None of the values below was calculated or measured; each is a machine-learned estimate of what the named method would yield. Some random noise has been added.

In the ML-r2SCAN+rVV10 description of the interface between TiN (001) and SiC (110) (zinc blende type) containing 0.38 ML of H (remark: this method failed its lab check), the film-substrate work of separation (including relaxation, with the impurity remaining on the surface where it is more stable) is 0.88 J m⁻².
For the segregation energy (negative when the best interface site is more stable than a site inside the semiconductor) of an extra vanadium atom between lattice sites placed at the Sn<sub>0.6</sub>Zn<sub>0.4</sub>O<sub>1.6</sub>-on-Si (001) interface (remark: an idealized interface; a learned potential made the glass), ML-DFT-r2SCAN yields -1.69 eV.
Method: ML-DFT-r2SCAN; property: dopant segregation energy; structure: a single Sc interstitial placed at the Hf<sub>3</sub>Ge<sub>2</sub>-on-Ge (110) interface (remark: an idealized interface); value: -2.73 eV.
We consider As on Si's site next to interstitial Ti in ZrSiO4 (I41/amd), for which the ML-DFT-HSE06 binding energy (positive if they attract) (between neutral defects) is 1.60 eV.
